Estimates for ideal, clean interfaces

1. ThIr5(0001)/Ta2AlC(0001): estimated r²SCAN+rVV10 work of interfacial separation 6.9 J/m²
2. Pt3Sn(111)/Ti-terminated Ti2SC(0001) (211 MAX type): estimated r²SCAN+rVV10 (remark: this method has passed no lab check, and failed one on pairs that react) work of separation (WoS) 4.9 J/m²
3. CoAl(110)/Co2B(101): estimated r²SCAN+rVV10 work of interfacial separation 4.4 J/m²
4. Fm-3m Rh2P(110) on P6/mmm HfB2(10-11): estimated r²SCAN+rVV10 work of interfacial separation 3.4 J/m²
5. Fm-3m NaBr(100) on Fm-3m LiI(110): estimated r²SCAN+rVV10 work of interfacial separation 0.2 J/m²
6. TiSi2(021) [Cmcm]/Ca(111): estimated r²SCAN+rVV10 work of interfacial separation 2.3 J/m²
7. Rh2P(111)/AlNbO4(110): estimated r²SCAN+rVV10 (remark: this method failed a lab check: work of separation) work of interfacial separation 0.9 J/m²
8. Ir(111)/RbHoSe2(0001): estimated r²SCAN+rVV10 (remark: this method failed a lab check: work of separation) work of interfacial separation 0.4 J/m²
9. Cs(110)/Ag2BaSnS4(010): estimated r²SCAN+rVV10 (remark: this method failed a lab check: work of separation) work of interfacial separation 1 J/m²
10. W(110)/CaTiO3(001) (orthorhombic perovskite type): estimated r²SCAN+rVV10 (remark: this method failed a lab check: a work of adhesion's change between two substrates) work of separation (WoS) 1.9 J/m²
11. LaNi2(110)/Pd3Sn(111): estimated r²SCAN+rVV10 work of interfacial separation 2.9 J/m²
12. V2AlC(0001)/CaF2(111): estimated r²SCAN+rVV10 (remark: this method failed a lab check: work of separation) work of interfacial separation 0.6 J/m²